A fitted model's guesses for possibly hypothetical materials (not first-principles results).

Within ML-DFT (r2SCAN), amorphous GeO2–ZnO (91 mol% GeO2, 9 mol% ZnO) (remark: a learned potential made the glass) is found to have a static dielectric constant ε0 of 6.29. amorphous B2O3–Ga2O3–SiO2 (42 mol% B2O3, 26.1 mol% Ga2O3, 31.9 mol% SiO2) was studied in ML-DFT (r2SCAN) (remark: a learned potential made the glass), where its static dielectric constant ε0 equals 5.40. amorphous Al2O3–HfO2–Nb2O5 (52 mol% Al2O3, 42.5 mol% HfO2, 5.5 mol% Nb2O5) was studied in ML-DFT (r2SCAN) (remark: a learned potential made the glass), where its static dielectric constant ε0 equals 12.5. amorphous Co19S65Te16 was studied in ML-DFT (r2SCAN) (remark: a learned potential made the glass), where its static dielectric constant ε0 equals 13.0. Within ML-DFT (r2SCAN), amorphous Cr89Zr11 oxide (remark: a learned potential made the glass) is found to have a static dielectric constant ε0 of 11.6. amorphous B26C60H14 (mass density 2.823 g cm⁻³) was studied in ML-DFT (r2SCAN) (remark: a learned potential made the glass), where its static dielectric constant ε0 equals 12.9. Within ML-DFT (r2SCAN), amorphous Co60Ba40 oxynitride with 5% N (remark: a learned potential made the glass) is found to have a static dielectric constant ε0 of 13.6. amorphous In51Si11Se38 (at.%) was studied in ML-DFT (r2SCAN) (remark: a learned potential made the glass), where its static dielectric constant ε0 equals 24.1. amorphous Si77N14C4F5 at 2.348 g/cm³ was studied in ML-DFT (r2SCAN) (remark: a learned potential made the glass), where its static dielectric constant ε0 equals 15.6. Within ML-DFT (r2SCAN), amorphous TiO2–TeO2–La2O3 (52.8 mol% TiO2, 43.5 mol% TeO2, 3.6 mol% La2O3) (remark: a learned potential made the glass) is found to have a static dielectric constant ε0 of 25.2. amorphous Ge28Se34S38 (at.%) was studied in ML-DFT (r2SCAN) (remark: a learned potential made the glass), where its static dielectric constant ε0 equals 6.45. amorphous Al61B39 oxide was studied in ML-DFT (r2SCAN) (remark: a learned potential made the glass), where its static dielectric constant ε0 equals 6.51. Within ML-DFT (r2SCAN), amorphous Si12Se49S39 (at.%) (remark: a learned potential made the glass) is found to have a static dielectric constant ε0 of 5.80. amorphous Si0.74B0.13Mg0.13O0.57N0.82 was studied in ML-DFT (r2SCAN) (remark: a learned potential made the glass), where its static dielectric constant ε0 equals 7.23. amorphous Al2O3–SrO–Ta2O5 (37.2 mol% Al2O3, 54 mol% SrO, 8.8 mol% Ta2O5) was studied in ML-DFT (r2SCAN) (remark: a learned potential made the glass), where its static dielectric constant ε0 equals 10.9. amorphous ZrO2–TiO2–Al2O3 (66.7 mol% ZrO2, 24 mol% TiO2, 9.3 mol% Al2O3) was studied in ML-DFT (r2SCAN) (remark: a learned potential made the glass), where its static dielectric constant ε0 equals 22.0. amorphous Ge19Sb14Sn67 was studied in ML-DFT (r2SCAN) (remark: a learned potential made the glass), where its static dielectric constant ε0 equals 28.6. amorphous HfO2–ZrO2–La2O3–Y2O3 (57.3 mol% HfO2, 30.3 mol% ZrO2, 7.9 mol% La2O3, 4.5 mol% Y2O3) was studied in ML-DFT (r2SCAN) (remark: a learned potential made the glass), where its static dielectric constant ε0 equals 21.3. amorphous B2O3–SnO2–In2O3 (28.2 mol% B2O3, 47.3 mol% SnO2, 24.4 mol% In2O3) was studied in ML-DFT (r2SCAN) (remark: a learned potential made the glass), where its static dielectric constant ε0 equals 11.6. amorphous Ta2O5–GeO2–Y2O3–ZnO (34.8 mol% Ta2O5, 46.8 mol% GeO2, 7.1 mol% Y2O3, 11.3 mol% ZnO) was studied in ML-DFT (r2SCAN) (remark: a learned potential made the glass), where its static dielectric constant ε0 equals 13.6. Within ML-DFT (r2SCAN), amorphous Pb59Si19Se22 (at.%) (remark: a learned potential made the glass) is found to have a static dielectric constant ε0 of 25.8. Within ML-DFT (r2SCAN), amorphous Ti68W16C16 (at.%, mass density 2.965 g cm⁻³) (remark: a learned potential made the glass) is found to have a static dielectric constant ε0 of 17.1. amorphous Si0.92Ge0.08O1.8N0.14 was studied in ML-DFT (r2SCAN) (remark: a learned potential made the glass), where its static dielectric constant ε0 equals 4.19. amorphous Ge20As59Te21 (at.%) was studied in ML-DFT (r2SCAN) (remark: a learned potential made the glass), where its static dielectric constant ε0 equals 19.5. Within ML-DFT (r2SCAN), amorphous Sn60Si40 oxide (remark: a learned potential made the glass) is found to have a static dielectric constant ε0 of 9.5. Within ML-DFT (r2SCAN), amorphous HfO2–Al2O3–ZrO2–Nb2O5 (64 mol% HfO2, 11 mol% Al2O3, 19.8 mol% ZrO2, 5.2 mol% Nb2O5) (remark: a learned potential made the glass) is found to have a static dielectric constant ε0 of 18.7. amorphous Si64B30La6 oxynitride with 38% N was studied in ML-DFT (r2SCAN) (remark: a learned potential made the glass), where its static dielectric constant ε0 equals 6.22. Within ML-DFT (r2SCAN), amorphous Sn10Te33S57 (at.%) (remark: a learned potential made the glass) is found to have a static dielectric constant ε0 of 16.1. Within ML-DFT (r2SCAN), amorphous Ta2O5–PbO–SiO2 (41.8 mol% Ta2O5, 35.5 mol% PbO, 22.7 mol% SiO2) (remark: a learned potential made the glass) is found to have a static dielectric constant ε0 of 16.5. Within ML-DFT (r2SCAN), amorphous Fe62Sc29Zr9 oxide (remark: a learned potential made the glass) is found to have a static dielectric constant ε0 of 18.0. amorphous TeO2–B2O3 (94.2 mol% TeO2, 5.8 mol% B2O3) was studied in ML-DFT (r2SCAN) (remark: a learned potential made the glass), where its static dielectric constant ε0 equals 22.1. amorphous Ga2O3–SiO2 (90.5 mol% Ga2O3, 9.5 mol% SiO2) was studied in ML-DFT (r2SCAN) (remark: a learned potential made the glass), where its static dielectric constant ε0 equals 10.7.